ML estimates for possibly hypothetical materials (not calculations).

cubic Al3Ni2Si (Fd-3m, no. 227), one silicon and one aluminum atom with their lattice sites swapped, charge: 0 / ML-r²SCAN / site-exchange energy for two neighboring atoms: 1.00 eV
cubic Ga5Bi3O12 (Ia-3d, no. 230), one gallium and one bismuth atom with their lattice sites swapped, charge: 0 / ML-r2SCAN+rVV10 / site-exchange energy for two neighboring atoms: 2.51 eV
orthorhombic Ru4Ge3 (Pnma, no. 62), one ruthenium and one germanium atom with their lattice sites swapped, charge: 0 / ML-r²SCAN / site-exchange energy for two neighboring atoms: 1.36 eV
monoclinic BiLa3O6 (P21/c, no. 14), one lanthanum and one bismuth atom with their lattice sites swapped, charge: 0 / ML-r²SCAN / site-exchange energy for two neighboring atoms: -0.22 eV
tetragonal Ge5S4 (I4/m, no. 87), one germanium and one sulfur atom with their lattice sites swapped, charge: 0 / ML-r²SCAN / site-exchange energy for two neighboring atoms: 1.37 eV
monoclinic TaLuO4 (C2/c, no. 15), one lutetium and one tantalum atom with their lattice sites swapped, charge: 0 / ML-r²SCAN / site-exchange energy for two neighboring atoms: 2.31 eV
tetragonal PtO (P42/mmc, no. 131), one platinum and one oxygen atom with their lattice sites swapped, charge: 0 / ML-r²SCAN / site-exchange energy for two neighboring atoms: 5.07 eV
C17H16O4S (Cc), S and H on each other's sites, charge: 0 / ML-r²SCAN / site-exchange energy for two neighboring atoms: 1.08 eV
tetragonal ordered CaHfGe0.5Si0.5 (P4mm, no. 99), one germanium and one silicon atom with their lattice sites swapped, charge: 0 / ML-r²SCAN / site-exchange energy for two neighboring atoms: -0.01 eV
cubic CoNi2S4 (Fd-3m, no. 227), one cobalt and one nickel atom with their lattice sites swapped, charge: 0 / ML-r²SCAN / site-exchange energy for two neighboring atoms: 0.19 eV
triclinic AlY3S6 (P-1, no. 2), one aluminum and one yttrium atom with their lattice sites swapped, charge: 0 / ML-r²SCAN / site-exchange energy for two neighboring atoms: 1.57 eV
hexagonal Fe7Co (P-6m2, no. 187), one iron and one cobalt atom with their lattice sites swapped, charge: 0 / ML-r²SCAN / site-exchange energy for two neighboring atoms: -0.11 eV
orthorhombic Ti7Hf5O24 (Aea2, no. 41), one titanium and one hafnium atom with their lattice sites swapped, charge: 0 / ML-r²SCAN / site-exchange energy for two neighboring atoms: -0.09 eV
tetragonal ScCu2O4 (I41/a, no. 88), one copper and one scandium atom with their lattice sites swapped, charge: 0 / ML-r²SCAN / site-exchange energy for two neighboring atoms: 2.64 eV
orthorhombic YTe3 (Cmcm, no. 63), one tellurium and one yttrium atom with their lattice sites swapped, charge: 0 / ML-r2SCAN+rVV10 / site-exchange energy for two neighboring atoms: 2.14 eV
hexagonal V2CSe (P63/mmc, no. 194), one carbon and one selenium atom with their lattice sites swapped, charge: 0 / ML-r²SCAN / site-exchange energy for two neighboring atoms: 3.28 eV
cubic GaW3C (Pm-3m, no. 221), one gallium and one tungsten atom with their lattice sites swapped, charge: 0 / ML-r²SCAN / site-exchange energy for two neighboring atoms: 1.59 eV
cubic Ga4Ru3Ni (Im-3m, no. 229), one ruthenium and one gallium atom with their lattice sites swapped, charge: 0 / ML-r²SCAN / site-exchange energy for two neighboring atoms: 1.61 eV
orthorhombic VF2 (Pmn21, no. 31), one vanadium and one fluorine atom with their lattice sites swapped, charge: 0 / ML-r2SCAN+U / site-exchange energy for two neighboring atoms: 7.67 eV
monoclinic CsSi2CN3O (P21/c, no. 14), one carbon and one cesium atom with their lattice sites swapped, charge: 0 / ML-r²SCAN / site-exchange energy for two neighboring atoms: 5.81 eV
HfZrIr2 (Cmcm), Zr and Ir on each other's sites, charge: 0 / ML-r²SCAN / site-exchange energy for two neighboring atoms: 2.97 eV
Ca2Au3Cr4Sn (P-4m2), Cr and Sn on each other's sites, charge: 0 / ML-r²SCAN / site-exchange energy for two neighboring atoms: 0.82 eV
tetragonal Rh2RuFe (I4/mmm, no. 139), one ruthenium and one rhodium atom with their lattice sites swapped, charge: 0 / ML-r²SCAN / site-exchange energy for two neighboring atoms: 0.09 eV
rhombohedral Pb3Pt7Cd3TiMg6 (R-3m, no. 166), one cadmium and one lead atom with their lattice sites swapped, charge: 0 / ML-r²SCAN / site-exchange energy for two neighboring atoms: 0.05 eV